Estimates, from a fitted model

Columns: ML-estimated elastic constant C11 [GPa]; ML-estimated formation enthalpy [eV atom⁻¹]; ML-estimated highest optical phonon frequency [cm-1]
Ce0.02Nd0.98 = 54 -0.04 120
ordered Rb1.5Na0.5CrO4 = 56 -2.07 943
InB2W5 = 452 -0.11 602
CdBrF = 89 -1.73 308
CrRuSi = 339 -0.44 402
cubic Cr0.6Ni0.4 (Fm-3m) = 262 -0.01 312
Zn0.74Fe0.18Mg0.08Al1.97Ga0.02O4 = 289 -3.05 806
Co4LaSb12 = 183 -0.28 250